Machine-learning estimates, not calculations

- α-quartz silica, complex formed by substitutional Al on the Si site and H at an interstitial site (Al_Si–Hᵢ): ML-estimated hybrid DFT (HSE06) (remark: shallow levels aren't counted) transition level below conduction band (+1/0) 7.63 eV
- ordered Hf₀.₅Zr₀.₅O₂ [Pc], complex formed by substitutional Fe on the Hf site and substitutional Si on the Zr site (Fe_Hf–Si_Zr), ordered alloy: ML-estimated hybrid DFT (HSE06) (remark: shallow levels aren't counted) transition level below conduction band (-2/-3) 0.3 eV